Calculated results with some random noise added

wurtzite BeO (P63mc), Li on Be's site next to a vacancy of O | approximate HSE06 | (0/1-) CTL above the VBM: 5.58 eV
B4 zinc(II) oxide, $\mathrm{V_{Zn}}$ | approximate HSE06 | (0/1-) CTL above the VBM: 1.03 eV
α-quartz germania (#152), $\mathrm{N_{O}}$ | approximate HSE06 | (1+/0) CTL above the VBM: 2.2 eV
HZO (HfZrO$_4$) (#7), ($\mathrm{Sc_{Hf}}$ + $\mathrm{Ta_{Hf}}$) complex, ordered mixed crystal | approximate HSE06 | (0/1-) CTL above the VBM: 4.81 eV